## amorphous Si–Y–Sr–O–N (22.3 at.% Si, 12 at.% Y, 7 at.% Sr, 37 at.% O and 21.7 at.% N)
ML-r2SCAN results
remark: a learned potential made the glass
formation energy: -2.54 eV per atom

## monoclinic Si₂Ge₃Se₄S₆ (#9)
ML-HSE06 results
predicted E_g: 2.83 eV

## a-Si₂₈.₇Nb₅.₉O₅₂.₄N₁₃.₁
ML-r²SCAN+rVV10 results
remark: a learned potential made the glass
mass density ρ_m: 2.87 g/cm³

## tetragonal Ba₂LaPt (#129), (1 0 1) facet
ML-r2SCAN results
γ_surf: 0.42 J/m2

## amorphous In12As17Te71
ML-r2SCAN results
remark: a learned potential made the glass
ε(0): 30.1

## rhombohedral ZnInSbTe (#160), (112̄0) facet
ML-r²SCAN+rVV10 results
γ_surf: 0.48 J/m2

## trigonal MgZrN₂ (#156)
ML-r2SCAN results
static ε_r: 28.9

## AgSn2(PO4)3 (R-3)
ML-r2SCAN results
m_h*: 18.4 m_0

## Sc₄C₃(100) contacted by Sr₃SnO(110)
ML-r²SCAN+rVV10 with HSE06 band edges results
remark: this method failed a lab check
n-type SBH: 0.71 eV

## orthorhombic SrCuScS₃ (#63), interstitial copper diffusion, ion charge: 2, path: the easiest
ML-r²SCAN on a learned potential's paths results
migration energy: 0.44 eV

## tetragonal CaLa₂Zn (#123)
ML-r2SCAN results
predicted E_g: 0.00 eV

## orthorhombic ZnGaON (#26)
ML-r2SCAN results
remark: without LO-TO splitting
highest phonon wavenumber at q = 0 (without LO–TO splitting): 701 cm⁻¹

## TbN(100) contacted by BaMoO₃(100)
ML-r²SCAN+rVV10 with HSE06 band edges results
remark: this method failed a lab check; 4f levels left out
n-type SBH: -0.16 eV

## orthorhombic Fe₃Cu (#65), (1 0 0) facet
ML-r2SCAN results
r²SCAN adsorption energy of S: -2.63 eV

## cubic AgHg₂₆Se₂₆At (#216)
ML-HSEsol results
predicted E_g: 0.00 eV

## orthorhombic TeGeOSe (#38)
ML-HSE06 results
predicted E_g: 0.00 eV